Learned estimates of DFT results for known or invented materials (not simulated directly):

We ran ML-r2SCAN+rVV10 on amorphous Si$_{0.79}$Na$_{0.21}$O$_{1.03}$N$_{0.44}$ (remark: a learned potential made the glass) and found that its density is 2.53 g/cm³. We ran ML-r2SCAN+rVV10 on amorphous Zr76Ti13Ta11 oxide (remark: a learned potential made the glass) and found that its density is 5.69 g/cm³. When amorphous Ga38Si37In25 oxide is calculated with ML-r2SCAN+rVV10 (remark: a learned potential made the glass), the density is 4.43 g/cm³. When amorphous GeO$_2$-ZnO (molar ratio 79:21) is calculated with ML-r2SCAN+rVV10 (remark: a learned potential made the glass), the density is 4.16 g/cm³. We ran ML-r2SCAN+rVV10 on amorphous Se$_{56}$S$_{30}$In$_{14}$ (remark: a learned potential made the glass) and found that its density is 4.06 g/cm³. We ran ML-r2SCAN+rVV10 on amorphous Ga$_2$O$_3$-Al$_2$O$_3$ (molar ratio 65:35) (remark: a learned potential made the glass) and found that its density is 4.56 g/cm³. When amorphous Fe70Sr30 oxide is calculated with ML-r2SCAN+rVV10 (remark: a learned potential made the glass), the density is 4.82 g/cm³. When amorphous Te64Ta20Zr13La3 oxide is calculated with ML-r2SCAN+rVV10 (remark: a learned potential made the glass), the density is 5.91 g/cm³.